At the ML model of the study of adsorption in HSE06+D4 (starting from r²SCAN's structures) level, the (100) surface of FePd6 in C2/m shows an adsorption energy of H by HSE06+D4 of -0.7 eV.
According to ML-r2SCAN, the (20-1) CsV5Se8 surface in Cm has an adsorption energy of H by r2SCAN of 0.6 eV.
According to ML-RPBE, the (001) Mn4Ni15Ag surface in P4/mmm has an adsorption energy of O by RPBE of 0.2 eV.
At the ML-RPBE level, the (111) TcPd5 surface in C2/m shows an adsorption energy of H by RPBE of -0.5 eV.